Estimates, from a fitted model

For each compound: ML-estimated temperature of fusion [K]; ML-estimated atomic volume [Å³]; ML-estimated thermal conductivity κ [W/(m K)]; ML-estimated Young's modulus E [GPa]; ML-estimated hardness H [GPa]
RuBi (space group No. 198) = 1300, 20.0, 7.5, 124, 2.81
Mn2Zn17 = 870, 14.71, 30, 111, 3.14
Br3OV = 390, 26.8, 0.9, 15.5, 1.30
TbRb2Cs3PdCl12 = 760, 33.3, 0.63, 16.8, 1.01
Li7Mn2 = 620, 18.92, 18, 21.0, 0.483
Cs2PrTiCl9 = 760, 31.0, 0.45, 20.2, 1.17
EuBi4O7 = 1300, 16.68, 1.5, 76, 3.80
W0.9Tc0.1 = 3200, 15.70, 52, 393, 7.8
CeH8O6 = 600, 8.86, 2.4, 45.7, 1.70
TlSn2Br5 = 560, 31.4, 0.41, 22.1, 0.386
Sr5Cu19P12 = 1300, 15.76, 22, 117, 3.46
DyS4As = 1200, 23.4, 2.1, 49.8, 2.29
FeH8Br6Ru2 = 490, 16.72, 1.5, 23.6, 1.54
Y12Pd6Rh = 1300, 24.3, 1.3, 55, 3.15
YbAl = 1300, 24.2, 21, 79, 2.11
Pd2Cu = 1500, 13.85, 90, 135, 1.77
SmNb3O9 = 1800, 12.65, 1.6, 180, 7.8
CoGeRh2 = 1500, 13.11, 24, 185, 4.79
V2Pd = 1700, 14.05, 25, 183, 3.94
Si4S5 = 930, 22.7, 4.0, 40.4, 2.66
Si6P4O2 = 1300, 18.91, 11, 76, 7.0
MgP2 = 1300, 22.4, 7.2, 68, 5.01
Ti0.279Ni0.651S = 1300, 15.22, 2.1, 116, 4.04
Ca3CuP14 = 1100, 20.4, 2.5, 74, 4.72